These calculated values have been blurred a little, so none is exact

Calculations on a vacancy of Sn next to interstitial H in rutile SnO2 with approximate HSE06 (remark: v_Sn–H_i can rearrange into a lower defect; v_Sn(-4) may not be converged; v_Sn can rearrange into a lower defect) yield a binding energy (positive if they attract) (v_Sn(-4) + H_i(+1) → v_Sn–H_i(-3)) of 3.13 eV. Calculations on a F_i interstitial next to an O_i interstitial in diamond-cubic Ge (Fd-3m) with approximate HSE06 yield a (+1/-1) level measured from the valence band maximum of 0.56 eV. With approximate HSE06, we obtain for the Al_Si-F_i pair in 4H-SiC an energy released by the reaction Al_Si(-1) + F_i(-1) → Al_Si–F_i(-2) of -0.29 eV. Calculations on the Al-on-C substitution and the N-on-C substitution on neighbouring sites in diamond (C) with approximate HSE06 yield a binding energy with the Fermi level at the valence band's top of 1.79 eV. With approximate HSE06, we obtain for a La atom occupying an Al site next to Zr substituting for Al in alpha-Al2O3 a thermodynamic charge transition level (+2/+1) from the valence band of 0.14 eV. With approximate r2SCAN, we obtain for migration of the vanadium interstitial in zircon-type ZrSiO4 (q = +2, unpaired electrons: 3) a migration barrier (along [0 0 1]) of 1.16 eV. With approximate HSE06, we obtain for substitutional N on the Se site directly beside O on the Se sublattice in bulk 2H-WSe2 a E(0/-1) − E_VBM of 0.08 eV. With approximate HSE06, we obtain for a vacant O site in wurtzite ZnO a transition level above valence band (+2/0) of 1.74 eV. Calculations on S_Se bound to a nearest-neighbour Se vacancy in the 0 charge state in ZnSe (F-43m) (zinc-blende) with approximate r2SCAN yield a migration energy (in all three dimensions) of 2.11 eV. With approximate HSE06, we obtain for aluminum on the hafnium site paired with tantalum on the hafnium site in monoclinic HfO2 a transition level above valence band (0/-1) of 4.95 eV. Calculations on a vacancy left by a missing Ga atom and Mg at a site normally held by Ga side by side in zinc-blende GaP with approximate HSE06 (remark: Mg_Ga–v_Ga can rearrange into a lower defect; v_Ga can rearrange into a lower defect) yield a stabilization energy of the pair in Mg_Ga(-1) + v_Ga(-1) → Mg_Ga–v_Ga(-2) of 0.21 eV. Calculations on the 1NN complex of Ge on the Zr sublattice with an extra O atom between lattice sites in monoclinic ZrO2 (P21/c) with approximate HSE06 yield a charge-conserving binding energy for Ge_Zr(0) + O_i(+1) → Ge_Zr–O_i(+1) of 0.66 eV. Calculations on the nearest-neighbour configuration of substitutional Ge on the La site and the Ge_La substitutional defect in hexagonal La2O3 with approximate HSE06 yield a binding energy (positive if they attract) (Ge_La(-1) + Ge_La(-1) → Ge_La–Ge_La(-2)) of 0.52 eV. With approximate HSE06, we obtain for a complex of an As_Si substitution and a vacancy on the oxygen site in alpha-quartz SiO2 (remark: the host may rearrange around As_Si–v_O(+1)) an energy lowering upon pairing, As_Si(+1) + v_O(0) → As_Si–v_O(+1) of 2.6 eV. Calculations on a nearest-neighbor pair of a missing O atom and N at an O site in rhombohedral LaAlO3 (R-3c) with approximate HSE06 (remark: N_O–v_O(+5) may not be converged) yield a binding energy (positive if they attract) (N_O(+3) + v_O(+2) → N_O–v_O(+5)) of -0.79 eV. Calculations on a nearest-neighbor pair of Mg in place of one Ga atom and substitutional Li on the Ga sublattice in wurtzite GaN with approximate HSE06 (remark: the host may rearrange around Li_Ga–Mg_Ga(0)) yield a binding energy, neutral complex from neutral partners of 1.12 eV. With approximate HSE06, we obtain for C on O's site next to Y on Zr's site in HfZrO4 (Pc) (an ordered alloy) a transition level above valence band (+1/-1) of 3.19 eV. Calculations on In substituting Ni and migrating via a Ni vacancy in Ni (fcc) with approximate r2SCAN yield an activation energy for migration (in all three dimensions) of 1.71 eV. Calculations on Mn_int, q = +2 in zinc-blende GaAs (unpaired electrons: 5) with approximate r2SCAN yield a rate-limiting migration barrier (in all three dimensions) of 0.39 eV. With approximate r2SCAN, we obtain for interstitial B atoms, q = +1 in Si3N4 (P63/m) (β-phase) an energy barrier for diffusion (excluding formation) (along [0 0 1]) of 1.07 eV. Calculations on the In_Ga-Si_Ga pair in β-Ga2O3 with approximate HSE06 yield a defect-pair binding energy for In_Ga(0) + Si_Ga(+1) → In_Ga–Si_Ga(+1) of -0.46 eV. Calculations on a nearest-neighbor pair of silicon in place of one yttrium atom and nitrogen replacing an oxygen atom in bixbyite Y2O3 with approximate HSE06 yield a position of the +3/+2 level above the VBM of 1.88 eV. Calculations on the Zn_Ga-V_Ga complex in InGaZnO4 (P2/m) (an ordered alloy) with approximate HSE06 (remark: the host may rearrange around Zn_Ga–v_Ga(-1)) yield a -1/-3 level, VBM-referenced of 1.91 eV. Calculations on the Zn_Cu substitutional defect in the first coordination shell of a single O vacancy in cuprite Cu2O with approximate HSE06 yield a transition level below conduction band (0/-1) of 0.07 eV. Calculations on a complex of C at a N site and a C_N substitution in cubic BN with approximate HSE06 yield a +1/0 transition level relative to the CBM (downward) of 6.03 eV. Calculations on a nearest-neighbor pair of lithium in place of one beryllium atom and fluorine substituting for oxygen in wurtzite BeO with approximate HSE06 yield a binding energy (positive if they attract) (F_O(+1) + Li_Be(0) → F_O–Li_Be(+1)) of 0.7 eV. Calculations on a single Ca vacancy in the first coordination shell of an interstitial H atom in fluorite CaF2 with approximate HSE06 (remark: v_Ca–H_i(-3) may not be converged) yield a position of the -1/-3 level above the VBM of 7.91 eV. Calculations on the Si_i defect in the first coordination shell of a single Sn atom replacing Si in diamond cubic Si with approximate HSE06 yield a binding energy of the neutral pair of 0.6 eV. Calculations on Cl substituting for S paired with a V_S vacancy in bulk 2H-MoS2 with approximate HSE06 yield an energy lowering upon pairing, Cl_S(0) + v_S(-1) → Cl_S–v_S(-1) of 0.51 eV. With approximate r2SCAN, we obtain for vanadium migration by the interstitial mechanism in SrTiO3 (I4/mcm) (tetragonal, charge +5) a three-dimensional migration energy of 2.16 eV. Calculations on a vacancy on the Al sublattice and one Be atom in place of a host Al atom on neighbouring sites in wurtzite AlN with approximate HSE06 (remark: Be_Al–v_Al can rearrange into a lower defect; v_Al can rearrange into a lower defect) yield a binding energy of the neutral pair of 0.96 eV. Calculations on As migration by the interstitial mechanism in CdTe (F-43m) (zinc-blende, charge -1) with approximate HSE06 yield a hopping barrier for long-range diffusion (in all three dimensions) of 0.85 eV.